Q: What does ML-r²SCAN give for Al3B8 (P6/mmm, hexagonal) (remark: without LO-TO splitting)?
A: The top zone-centre optical mode is 1051 cm-1.

Q: What does ML-PBE0 give for RbNbO3 (P-31c) (remark: without LO-TO splitting)?
A: The top zone-centre optical mode is 820 cm-1.

Task: estimate the ML-r²SCAN result for FrTaCl6 (C2/c, monoclinic) (remark: without LO-TO splitting).
Answer: top zone-centre optical mode 361 cm-1

Task: estimate the ML-r2SCAN+U result for W3Si2O13 (P31m, trigonal) (remark: without LO-TO splitting).
Answer: top zone-centre optical mode 1163 cm-1

Q: What does ML-r²SCAN give for WRh7 (P-6m2, hexagonal) (remark: without LO-TO splitting)?
A: The top zone-centre optical mode is 234 cm-1.

Q: What does ML-r²SCAN give for Ba6AcMg2Ti2WN11 (P2_1, monoclinic) (remark: without LO-TO splitting)?
A: The top zone-centre optical mode is 818 cm-1.

Q: What does ML-r²SCAN give for LiInW2O8 (C2/c, monoclinic) (remark: without LO-TO splitting)?
A: The top zone-centre optical mode is 928 cm-1.

Task: estimate the ML-r²SCAN result for Ce2In8CoRh (Im-3, cubic) (remark: without LO-TO splitting).
Answer: top zone-centre optical mode 206 cm-1

Task: estimate the ML-r2SCAN+U result for MgW2Si4O12 (R3m, rhombohedral) (remark: without LO-TO splitting).
Answer: top zone-centre optical mode 1134 cm-1

Q: What does ML-r²SCAN give for AuBSe2 (P2_1, monoclinic) (remark: without LO-TO splitting)?
A: The top zone-centre optical mode is 780 cm-1.

Task: estimate the ML-HSEsol result for LiV3Cl3 (P4/mmm, tetragonal) (remark: without LO-TO splitting).
Answer: top zone-centre optical mode 410 cm-1

Task: estimate the ML-r2SCAN+U result for Hf15Cr10O51 (P1) (remark: without LO-TO splitting).
Answer: top zone-centre optical mode 841 cm-1

Task: estimate the ML-r2SCAN+rVV10 result for Ca7MgMn2Se10 (P1) (remark: without LO-TO splitting).
Answer: top zone-centre optical mode 253 cm-1

Q: What does ML-r²SCAN give for Ca4Mg8Sn3Se12S3 (C2/m, monoclinic) (remark: without LO-TO splitting)?
A: The top zone-centre optical mode is 318 cm-1.

Q: What does ML-r²SCAN give for AgSc31Se32S16 (P-1, triclinic) (remark: without LO-TO splitting)?
A: The top zone-centre optical mode is 333 cm-1.

Q: What does ML-r2SCAN+rVV10 give for HoAuTe2 (Pbcm, orthorhombic) (remark: without LO-TO splitting)?
A: The top zone-centre optical mode is 168 cm-1.